# Properties predicted by machine learning for possibly hypothetical materials (not simulated directly)

ML-r2SCAN meta-GGA gives the (11-1) surface of SrY5Te6 in C2/m a work function of 2.82 eV. ML-r2SCAN+rVV10 predicts that the (101) surface of Co2GaAs in P21 has a work function of 4.84 eV. ML-DFT-LDA gives the (0 0 1) surface plane of DyTcB2 in Pnma a work function of 3.64 eV. ML-r2SCAN meta-GGA gives the (0 0 1) surface plane of TiNiGa3 in Cmmm a work function of 4.41 eV. ML-r2SCAN+rVV10 gives the (1 0 0) surface plane of K4Se in Im-3 a work function of 2.16 eV. ML-r2SCAN meta-GGA gives the (3 1 0) surface plane of Mg4Pd3Al in Im-3m a work function of 3.80 eV. ML-r2SCAN meta-GGA gives the (0 2 1) surface plane of BaCo2GeN in Cmcm a work function of 2.51 eV. ML-r2SCAN meta-GGA gives the (10-11) surface plane of Mg3CdIn2Cu in P3m1 a work function of 3.84 eV.